A fitted model's guesses for real and hypothetical materials.

InHf2N (P6_3/mmc, #194) by ML-r²SCAN+rVV10 → tensile modulus 249 GPa
Ca2S (R-3m, #166) by ML-DFT (r2SCAN) → tensile modulus 42 GPa
Co3Y2Ge5 (Pmn2_1, #31) by ML-DFT (r2SCAN) → tensile modulus 158 GPa
PdSrLa3 (Pmn2_1, #31) by ML-r²SCAN+rVV10 → tensile modulus 31 GPa